# ML estimates for materials that may not exist (not simulated directly)

When the (10-10) surface of Mn3S4 (space group P63/m) is calculated with ML-r2SCAN meta-GGA, the workfunction is 5.4 eV. When the (0001) surface of P2VSe (space group P63/mmc) is calculated with ML-r2SCAN+rVV10, the workfunction is 5.1 eV. When monoclinic SiTc$_{3}$ (11-1) (space group C2/m) is calculated with ML-r2SCAN meta-GGA, the workfunction is 4.5 eV. When tetragonal AgOSc$_{3}$ (105) (space group I4/mcm) is calculated with ML-r2SCAN+rVV10, the workfunction is 3.5 eV. We ran ML-r2SCAN meta-GGA on orthorhombic PdSi (210) (space group Pnma) and found that its workfunction is 4.9 eV. We ran ML-r2SCAN+rVV10 on tetragonal As$_{2}$C$_{2}$Y (001) (space group P4/mbm) and found that its workfunction is 4.5 eV. We ran ML-r2SCAN meta-GGA on orthorhombic Cu$_{2}$GaSr$_{2}$ (121) (space group Immm) and found that its workfunction is 2.9 eV. When monoclinic NiPm$_{2}$ (20-1) (space group C2/m) is calculated with ML-r2SCAN meta-GGA, the workfunction is 2.9 eV. We ran ML-r2SCAN meta-GGA on orthorhombic Al$_{5}$Mn (010) (space group Cmmm) and found that its workfunction is 4.3 eV. When the (111) surface of Ni9Si (space group P4/m) is calculated with ML-r2SCAN meta-GGA, the workfunction is 4.6 eV. When orthorhombic Bi$_{5}$Ir (041) (space group Cmmm) is calculated with ML-r2SCAN meta-GGA, the workfunction is 4.0 eV. When orthorhombic GaTi (011) (space group Pbcm) is calculated with ML-r2SCAN meta-GGA, the workfunction is 4.3 eV. When cubic BCa$_{3}$Sb (110) (space group Pm-3m) is calculated with ML-r2SCAN meta-GGA, the workfunction is 2.3 eV. We ran ML-r2SCAN meta-GGA on orthorhombic Ge$_{2}$VZr (100) (space group Pbam) and found that its workfunction is 4.3 eV. When tetragonal Cr$_{2}$Nb$_{4}$Si$_{4}$V (110) (space group P4/mbm) is calculated with ML-r2SCAN meta-GGA, the workfunction is 4.4 eV. We ran ML-r2SCAN+rVV10 on the (102) surface of BaCuAg2Sb2Pd3 (space group I-4m2) and found that its workfunction is 4.0 eV.